In place of calculations or measurements, all entries below give a machine-learned model's estimate of what the named method would yield. Some random noise has been added.

What does surrogate HSE06 give for the capture energy (drop in energy on adding one neutral interstitial to the neutral cluster) of a single S2V defect in Si-I with an extra Zr atom between lattice sites attached? about 3.0 eV.
For a complex of Ag in an interstitial position and a substitutional La impurity in diamond-cubic Ge (Fd-3m), surrogate HSE06 gives the E_bind (energy released on pairing) for neutral pair from neutral constituents as 2.26 eV.
Going by surrogate HSE06, the binding energy (positive if they attract) (between neutral defects) for O on Ge's site next to interstitial Zn in zinc-blende SiGe (F-43m, an ordered alloy) should be 3.0 eV.
The binding energy (energy cost of separating the pair) for neutral defects obtained with surrogate HSE06 for a substitutional Ba atom complexed with a substitutional Br atom (Ba_{Ge}–Br_{Ge}) in diamond-cubic germanium is 3.3 eV.
The value we adopt for the surrogate HSE06 E_b for neutral pair from neutral constituents (energy cost of separating the pair) of a defect pair of a Ca-on-Ge substitution and a Cl-on-O substitution in α-quartz germanium dioxide is about 6.1 eV.
For interstitial Na bound to the GaV complex in diamond cubic silicon (No. 227), we find the surrogate HSE06 interstitial detachment energy (cost of moving the added interstitial far from the cluster, all species neutral) to be 2.40 eV.
Note that the surrogate r2SCAN relaxed interfacial work of separation for a film of Au(001) on Hf-terminated SrHfO$_3$(101) (orthorhombic perovskite type) with 1.5 atoms/nm² of O at the interface (remark: not checked against measurements) is about 0.92 J m-2.
The surrogate r2SCAN prediction for the impurity-modified work of separation of In(101) in contact with TaSi$_2$(11-21) (C40 type) across an interface containing H at 6.9 atoms per nm² (remark: not checked against measurements) is about 0.8 J m-2.
Applied to the GaAs3V cluster in Ge, surrogate HSE06 gives the vacancy-dopant cluster binding energy (amount by which the neutral cluster lies below all its isolated neutral parts) as 5.14 eV.
Surrogate HSE06 | Ge on Si's site next to Te on O's site in Si2N2O (Cmc21) | binding energy (positive if they attract) (between neutral defects) | about 0.6 eV
Question: For the Mo_i defect at the Si(111) face beneath a layer of Pt$_2$Ge (remark: an idealized interface), what is the best-site segregation energy (interface minus semiconductor interior) in surrogate r2SCAN? Answer: -2.0 eV.
In the surrogate r2SCAN description of the Al-on-Si substitution at an interface site in the Be/Si(110) stack (remark: an idealized interface), the interfacial segregation energy (energy at the preferred interface site, taking the semiconductor interior as zero) is -1.03 eV.
Property: pairing energy (neutral defects, energy cost of separating the pair); system: a vacancy of Al next to interstitial vanadium in zinc-blende AlAs (F-43m); surrogate HSE06 value: 4.9 eV.
We report the surrogate r2SCAN+rVV10 interfacial work of separation (both surfaces relaxed, impurity retained by the one that binds it more strongly) for a film of Rh(111) on PtCoO$_2$(01-12) (delafossite type) with an amount of B equivalent to 3/4 ML at the interface (remark: this method has passed no lab check, and failed one on pairs that react) as 2.7 J m-2.
In this work, the dopant segregation energy (positive if the dopant prefers the semiconductor interior to every interface site) for one Ag atom in an interstitial position at the interface that Ge(110) forms with NiSi$_2$ (remark: an idealized interface) at the surrogate r2SCAN level is -1.01 eV.
